# Surrogate-model predictions for materials that may not exist

formula  space group  case  functional  remark  result
In0.5625Al0.3125Ga0.125As/In0.1875Al0.8125As0.75Sb0.25 heterojunction (substrate: InP(001))  -  -  ML-HSE06 + spin-orbit coupling  this method failed a lab check  barrier height for electrons going from In0.5625Al0.3125Ga0.125As to In0.1875Al0.8125As0.75Sb0.25 0.63 eV
La3NiZn  Cmcm, no. 63  -  ML-r²SCAN  -  bulk modulus B_0 40.6 GPa
a-Sn18As17Se65  -  -  ML-r2SCAN+rVV10  a learned potential made the glass  formation energy per atom -0.16 eV/atom
Ca3Ho2O6  I4/mmm, no. 139  vacancy-mediated O self-diffusion, ion charge: -2, path: the easiest  ML-HSE06 on a learned potential's paths  -  migration barrier E_m 0.48 eV
Cr(100)–1L ZrS2 interface  -  -  ML-r2SCAN+rVV10  -  work of separation without relaxation 3.77 J m⁻²
LaTi2Nb3Fe3  P63/mmc  -  ML-r2SCAN+rVV10  -  bulk modulus B_0 117 GPa
PdAu2O5  P2/m  -  ML-r²SCAN  -  formation enthalpy -0.19 eV/atom
BaCrHfO6  P1  -  ML-r²SCAN  -  high-frequency dielectric constant 3.89
SrMn2Zn9  P6/mmm, no. 191  -  ML-r²SCAN  -  bulk modulus B_0 70 GPa
MnNSe  C2/m, no. 12  -  ML-r2SCAN+rVV10  -  bulk modulus B_0 22.9 GPa
Sc4Te2Se  C2/m, no. 12  -  ML-LDA  -  shear modulus G 37.3 GPa
(100) Zn6Sn5Sb12 surface  I-43m, no. 217  -  ML-r²SCAN  -  surface energy γ 0.51 J m⁻²